# Surrogate-model predictions for real and hypothetical materials

SnO<sub>2</sub> (110) [P4<sub>2</sub>/mnm]/AlF<sub>3</sub> (01-12) [R-3c] interface | ML-r²SCAN+rVV10 | shortest nearest-neighbour distance across the interface 1.88 Å
P42/mnm Bi2MgO6(100) on P63/mmc MoTe2(0001) | ML-r²SCAN+rVV10 | shortest nearest-neighbour distance across the interface 2.74 Å
Al (111) [Fm-3m]/ZrO<sub>2</sub> (100) [Pca2<sub>1</sub>] interface | ML-r²SCAN+rVV10 | shortest nearest-neighbour distance across the interface 1.84 Å
AlAs (110) [F-43m]/Bi<sub>2</sub>TeO<sub>6</sub> (110) [Cmce] interface | ML-r²SCAN+rVV10 | shortest nearest-neighbour distance across the interface 1.72 Å
YB<sub>2</sub> (10-10) [P6/mmm]/MgAl<sub>2</sub>O<sub>4</sub> (110) [Fd-3m] interface, coincidence cell 2 | ML-r²SCAN+rVV10 | shortest nearest-neighbour distance across the interface 1.47 Å
Ba<sub>2</sub>NF (10-14) [R-3m]/Li<sub>2</sub>O (111) [Fm-3m] interface | ML-r²SCAN+rVV10 | shortest nearest-neighbour distance across the interface 2.01 Å
La<sub>2</sub>Zr<sub>2</sub>O<sub>7</sub> (110) [Fd-3m]/CdSe (11-20) [P6<sub>3</sub>mc] interface | ML-r²SCAN+rVV10 | shortest nearest-neighbour distance across the interface 2.18 Å
P6/mmm La10Si8O3(10-10) on P213 CoSi(100) | ML-r²SCAN+rVV10 | shortest nearest-neighbour distance across the interface 2.23 Å
Cu<sub>3</sub>NbSe<sub>4</sub> (110) [P-43m]/Si (110) [Fd-3m] interface | ML-r²SCAN+rVV10 | shortest nearest-neighbour distance across the interface 2.26 Å
LiI (100) [Fm-3m]/ZnSe (110) [F-43m] interface | ML-r²SCAN+rVV10 | shortest nearest-neighbour distance across the interface 2.66 Å
I-42d ZnSnSb2(110) on C2/m BaBiO3(111) | ML-r²SCAN+rVV10 | shortest nearest-neighbour distance across the interface 1.87 Å
ZrSi<sub>2</sub> (010) [Cmcm]/ZrO<sub>2</sub> (100) [P4<sub>2</sub>/nmc] interface | ML-r²SCAN+rVV10 | shortest nearest-neighbour distance across the interface 2.06 Å
ZrSiS (001) [P4/nmm]/SrTiO<sub>3</sub> (110) [Pm-3m] interface | ML-r²SCAN+rVV10 | shortest nearest-neighbour distance across the interface 2.40 Å
TiSi<sub>2</sub> (010) [Cmcm]/LaCuOSe (100) [P4/nmm] interface | ML-r²SCAN+rVV10 | shortest nearest-neighbour distance across the interface 1.98 Å
NbGa<sub>3</sub> (001) [I4/mmm]/MoS<sub>2</sub> (0001) [P6<sub>3</sub>/mmc] interface | ML-r²SCAN+rVV10 | shortest nearest-neighbour distance across the interface 2.54 Å
Ba<sub>3</sub>SnO (111) [Pm-3m]/CdSe (11-20) [P6<sub>3</sub>mc] interface | ML-r²SCAN+rVV10 | shortest nearest-neighbour distance across the interface 2.82 Å
BaHBr (101) [P4/nmm]/ZnIn<sub>2</sub>Se<sub>4</sub> (100) [I-4] interface | ML-r²SCAN+rVV10 | shortest nearest-neighbour distance across the interface 2.51 Å
Nb<sub>3</sub>B<sub>2</sub> (100) [P4/mbm]/Ru (0001) [P6<sub>3</sub>/mmc] interface | ML-r²SCAN+rVV10 | shortest nearest-neighbour distance across the interface 2.13 Å
Cs<sub>2</sub>SnCl<sub>6</sub> (111) [Fm-3m]/Ge<sub>2</sub>As<sub>2</sub>Te<sub>5</sub> (0001) [P-3m1] interface | ML-r²SCAN+rVV10 | shortest nearest-neighbour distance across the interface 3.81 Å
P4/mbm V3B2(201) on P-4m2 Si3Ge(210) [diamond structure (310)] | ML-r²SCAN+rVV10 | shortest nearest-neighbour distance across the interface 2.02 Å
CaAg (111) [Cmcm]/Gd<sub>3</sub>NbO<sub>7</sub> (100) [Cmcm] interface | ML-r²SCAN+rVV10 | shortest nearest-neighbour distance across the interface 2.25 Å
Au (100) [Fm-3m]/NaScO<sub>2</sub> (10-14) [R-3m] interface | ML-r²SCAN+rVV10 | shortest nearest-neighbour distance across the interface 2.41 Å
AuZn (111) [Pm-3m]/CaZrO<sub>3</sub> (010) [Pnma] interface, coincidence cell 2 | ML-r²SCAN+rVV10 | shortest nearest-neighbour distance across the interface 1.96 Å
In (101) [I4/mmm]/InGaO<sub>3</sub> (10-10) [P6<sub>3</sub>/mmc] interface | ML-r²SCAN+rVV10 | shortest nearest-neighbour distance across the interface 2.20 Å
Pd<sub>2</sub>B (101) [Pnnm]/InAs (110) [F-43m] interface | ML-r²SCAN+rVV10 | shortest nearest-neighbour distance across the interface 2.30 Å
Fm-3m ErAs(100) on Fm-3m MgTe(100) | ML-r²SCAN+rVV10 | shortest nearest-neighbour distance across the interface 2.80 Å
Sn (101) [I4<sub>1</sub>/amd]/NbPd<sub>3</sub> (001) [I4/mmm] interface | ML-r²SCAN+rVV10 | shortest nearest-neighbour distance across the interface 2.72 Å
NdMg<sub>2</sub> (100) [Fd-3m]/MnPd (110) [P4/mmm] interface | ML-r²SCAN+rVV10 | shortest nearest-neighbour distance across the interface 2.67 Å
GeO<sub>2</sub> (110) [P4<sub>2</sub>/mnm]/BAs (110) [F-43m] interface | ML-r²SCAN+rVV10 | shortest nearest-neighbour distance across the interface 1.42 Å
Zr (0001) [P6<sub>3</sub>/mmc]/Fe<sub>2</sub>O<sub>3</sub> (10-11) [R-3c] interface | ML-r²SCAN+rVV10 | shortest nearest-neighbour distance across the interface 2.06 Å
LiBr (100) [Fm-3m]/CoAl<sub>2</sub>O<sub>4</sub> (110) [Fd-3m] interface | ML-r²SCAN+rVV10 | shortest nearest-neighbour distance across the interface 1.81 Å
BaO (100) [Fm-3m]/CdP<sub>2</sub> (100) [Pna2<sub>1</sub>] interface | ML-r²SCAN+rVV10 | shortest nearest-neighbour distance across the interface 2.21 Å